Estimates from a network trained on simulations for real and hypothetical materials (not first-principles results)

With ML-r2SCAN+rVV10, we obtain for the Zn (0001)–Sr-terminated SrMoO$_{3}$ (001) interface (remark: this method failed a lab check) a reversible work per unit area to separate the interface into two free surfaces of 1.02 J/m2.

Calculations on indium-site praseodymium in In3GaP4 (space group #215) (in the growth that favours it most) with ML-r2SCAN with HSE06 band edges (remark: further charges may be stable) yield a defect formation energy with E$_{F}$ halfway between the VBM and CBM of 2.08 eV.

With ML-r²SCAN, we obtain for Ba in Ta at 650 K a segregation free energy at grain boundaries (ΔF$_{seg}$) of -1.68 eV.

With ML-r2SCAN+rVV10 with HSE06 band edges, we obtain for NiAl(110) on Ti-ended PbTiO3(100) (tetragonal perovskite structure) an E$_{c}$ − E$_{F}$ at the interface of 0.55 eV.

Calculations on an Au$_{3}$Ba gate electrode on amorphous SiO$_{2}$ with ML-r²SCAN (remark: a learned potential made the glass; this method failed a lab check) yield an effective work function of the metal on the dielectric of 3.08 eV.

With ML-r²SCAN, we obtain for KGdZnB$_{6}$O$_{12}$ (space group P$\bar{1}$) an isotropic average of the lattice thermal conductivity tensor at 300 K without isotopic disorder (phonon Boltzmann equation, r2SCAN meta-GGA) of 1.83 W/(m·K).

Calculations on BeHoO$_{2}$ (space group Pna2$_{1}$) with ML-r2SCAN+U yield a shear modulus of elasticity of 89 GPa.

Calculations on YRh on InGaP2(001) with ML-r2SCAN with HSE06 band edges (remark: this method failed a lab check) yield an E$_{c}$ − E$_{F}$ at the interface of 0.54 eV.